A fitted model's guesses for known or invented materials (not simulated directly):

When C6H2NF5 [Cc] is calculated with ML-r²SCAN+rVV10, without spin-orbit coupling, over all directions, the electron effective mass is 4.3 mₑ.
We ran ML-DFT-r2SCAN on Th$_{2}$Ta$_{6}$O$_{19}$ [No. 193] and found that its electron effective mass is 2.14 mₑ.
We ran ML-r²SCAN+rVV10 on RbSrBiCl6 [P312] and found that its electron effective mass is 1.64 mₑ.
When Ag2P2Se7 [C2/c] is calculated with ML-DFT-r2SCAN, the electron effective mass is 0.98 mₑ.